ML estimates.

Within ML-r²SCAN with HSE06 band edges, the HfIr3–F-terminated diamond (111) interface (remark: this method failed a lab check) is found to have an n-type barrier height of 0.70 eV. Within ML-r²SCAN+rVV10, the ThOsS4 homobilayer (remark: this method failed a lab check) is found to have an interfacial work of separation of 0.354 J m-2. Nickel at an interstitial site (Ni(i)) in InGeSe3 (#162) was studied in an ML model of the study of a defect (r²SCAN+rVV10, against HSE06's band edges) (remark: further charges may be stable), where its ΔHf of the defect at EF = E_VBM + Eg/2 in its most favorable growth limit equals 0.55 eV. A dilute Ru impurity in Sn (#139) was studied in ML-r2SCAN meta-GGA, where its solution energy referenced to the solute's elemental chemical potential equals 1.06 eV. LaInSe3(010) (#63) was studied in ML-r²SCAN+rVV10, where its E_vac − E_VBM equals 5.95 eV. melt-quenched amorphous S-Te-Sb-Ge (17 at.% Te, 15 at.% Sb and 10 at.% Ge, balance S) was studied in ML-r²SCAN+rVV10 (remark: a learned potential made the glass), where its modulus of elasticity equals 17.5 GPa. LiI·H2O (Pmma) was studied in ML-HSE06 hybrid DFT, where its estimated band gap equals 4.96 eV. Within ML-r²SCAN+rVV10 with HSE06 band edges, Pt (001) in contact with WO3 (−101) is found to have an n-type barrier height of 0.11 eV. Cu on Ca's site in Ca2SiO4 (P21/c) was studied in ML-HSE06 hybrid DFT (remark: further charges may be stable), where its acceptor level (0/-) above Ev equals 3.06 eV. Li3NO4 (#62) was studied in ML-r2SCAN meta-GGA, where its static εr equals 5.16. Within ML-r2SCAN meta-GGA, melt-quenched amorphous Si-N-O-H (12 at.% N, 10 at.% O and 9 at.% H, balance Si, ρ = 2.493 g/cm³) (remark: a learned potential made the glass) is found to have an εs of 14.4. Within an ML model of the study of a defect (r²SCAN+rVV10, against HSE06's band edges), hydrogen at an interstitial site (H(i)) in Tl2CaS2 (#164) (remark: further charges may be stable) is found to have a ΔHf of the defect at EF = E_VBM + Eg/2 in its most favorable growth limit of 1.56 eV. a tetragonal Nb4N5 (001)/rhombohedral In5Cl9 (10-11) junction was studied in ML-r²SCAN+rVV10 (remark: this method failed a lab check), where its separation work equals 0.70 J m-2. melt-quenched amorphous Sb-P-S (21 at.% P and 19 at.% S, balance Sb) was studied in ML-r²SCAN+D3 (remark: a learned potential made the glass), where its formation energy per atom equals -0.02 eV/atom. amorphous Si77Ba23 oxide was studied in ML-r²SCAN with HSE06's shift (remark: a learned potential made the glass; this method failed a lab check), where its estimated Tauc gap energy ET equals 6.34 eV. Within ML-r²SCAN+rVV10, P4/mmm FePt(100) on P63/mmc WSe2(0001) (remark: this method failed a lab check) is found to have a separation work of 1.11 J m-2.